However they are worded, all statements below give machine-learned estimates of the named method's results, not calculations or measurements. Some random noise has been added.

For the pair binding energy for neutral pair from neutral constituents (positive = bound) for a Ti self-interstitial neighboring Al substituting for Ti in tetragonal SrTiO3 (I4/mcm), the surrogate HSE06 value is 3.29 eV.
Entry for the complex formed by the cobalt interstitial and nitrogen-site carbon in hexagonal BN: surrogate HSE06 binding energy Eb (positive if bound) for neutral pair from neutral constituents = 4.28 eV.
The surrogate HSE06 number for the pairing energy (neutral defects, > 0 is attractive) of F on As's site next to interstitial Ti in CuAu-I ordered InGaAs2 (P-4m2, an ordered alloy) is 1.2 eV.
Applied to a complex of Ru at an interstitial site and Zr at an interstitial site in zinc-blende gallium monoarsenide (F4̄3m), surrogate HSE06 gives the complex binding energy for neutral defects (positive means attraction) as about 2.1 eV.
When the Nb–Ta complex (Nb(i)–Ta(i)) in C-type Sc2O3 is treated with surrogate HSE06, the binding energy (positive if they attract) (between neutral defects) is 0.9 eV.
With the surrogate HSE06 functional, the association energy (neutral pair from neutral constituents, positive if bound) for Li on C's site next to interstitial Cu in C (Fd-3m) works out to 10.52 eV.
If surrogate HSE06 is used for a complex of Cd at the Zn position and an O interstitial in ZnO, the resulting binding energy (positive if they attract) (between neutral defects) is 0.2 eV.
Property: pairing energy for neutral pair from neutral constituents (energy cost of separating the pair); system: Mg on Zr's site next to Se on O's site in HfZrO4 (Pc, an ordered alloy); surrogate HSE06 value: 2.02 eV.
[surrogate HSE06] The binding energy (positive if they attract) (between neutral defects) for a La atom occupying a Sn lattice site adjacent to an interstitial Co atom in rutile SnO₂ is 3.5 eV.
Entry for the Ptᵢ–Ruᵢ center in zinc selenide: surrogate HSE06 binding energy E_b (neutral defects, positive if bound) = about 0.89 eV.
The surrogate HSE06 pairing energy (positive if bound) for neutral pair from neutral constituents for the Ge_Zn–Ta_Zn complex in wurtzite OZn is 0.7 eV.
For Cd_Ga–Te_As in zinc blende GaAs (F4̄3m), we find the surrogate HSE06 binding energy (positive if bound) for neutral pair from neutral constituents to be 1.5 eV.
